# Values estimated by a neural network for possibly hypothetical materials (not calculations)

[ML-HSE06] SrAl2SnO3N2 [P2_12_12_1]: n = 1.90
[ML-HSE06] SmTaFe2PO5 [C2]: n = 2.43
[ML-r²SCAN+U and HSE06] LaV(PO4)2F2 [P2_1]: n = 1.83
[ML-r2SCAN] Sr3Sc3NbRu2O14 [P321]: n = 2.34
[ML-r²SCANh, of the electrons alone, at long wavelengths] Mg3WO6 [R3]: n = 1.93
[ML-r²SCANh, of the electrons alone, at long wavelengths] Ba3SrO4 [Pm-3m]: n = 1.92
[ML-HSE06] AlVMnO6 [P4_2nm]: n = 2.65
[ML-r²SCAN+U and HSE06] SrNiGe2O6 [Immm]: n = 1.86
[ML-r²SCANh, of the electrons alone, at long wavelengths] KGe2O5 [P2_1/c]: n = 1.609
[ML-r2SCAN] FeP4 [C2/m]: n = 4.04
[ML-r²SCAN+U and HSE06] NaCo2InF8 [Cmmm]: n = 1.471
[ML-r²SCAN, of the electrons alone, at long wavelengths] Mg2In5Si3Sn2N13 [P1]: n = 2.38
[ML-HSE06] Ba2Co(SeO3)2Cl2 [Pnnm]: n = 1.80
[ML-HSE06] HfVO4F [C2/m]: n = 1.93
[ML-r²SCAN and r²SCAN+rVV10] Sc4Te3Se4 [C2/m]: n = 3.27
[ML-r²SCANh, of the electrons alone, at long wavelengths] Sc2TiO5 [Cmcm]: n = 2.04
[ML-r²SCAN and r²SCAN+rVV10] CsDyHgSe3 [Cmcm]: n = 2.39
[ML-r²SCAN and r²SCAN+rVV10] BaAcAgTe3 [P1]: n = 2.71
[ML-HSE06] BiZrNbO6 [P312]: n = 2.26
[ML-r²SCAN, of the electrons alone, at long wavelengths] La4PoTeS4 [P-3m1]: n = 2.67
[ML-PBEsol+U, on the structure from r²SCAN+U, of the electrons alone, at long wavelengths] Na5Co3Sb2O10 [P1]: n = 2.00
[ML-HSE06] Ba3Nb2O8 [C2/c]: n = 1.81
[ML-HSE06, on the structure from r²SCAN+U, of the electrons alone, at long wavelengths] Ba7BiCu4Ir4O24 [P4_2]: n = 2.73
[ML-r²SCAN and HSE06] AlRuSbO6 [P42nm]: n = 2.22
[ML-HSE06] CdY4O7 [C2/c]: n = 1.93
[ML-r²SCANh, of the electrons alone, at long wavelengths] lithium niobate (LiNbO3) [R-3c]: n = 2.30
[ML-r²SCAN+U and HSE06] SrNbF5 [C2/c]: n = 1.472
[ML-r²SCAN and r²SCAN+rVV10] Ge8Te7S [P-1]: n = 4.88
[ML-r²SCAN, of the electrons alone, at long wavelengths] Fe3GaO6 [R-3]: n = 2.47
[ML-r2SCAN] SrZr(LaO3)2 [R-3]: n = 2.03
[ML-r²SCANh, of the electrons alone, at long wavelengths] CsRb3Te2Se8 [Cm]: n = 2.48
[ML-HSE06, on the structure from r²SCAN+U, of the electrons alone, at long wavelengths] ZnCoO2 [R3m]: n = 2.01